Rough figures, taken from calculations and perturbed at random

approximate HSE06 gives a single N atom replacing O directly beside a single Y atom replacing Hf in monoclinic HfO2 a +4/+3 thermodynamic level (from VBM) of 0.97 eV.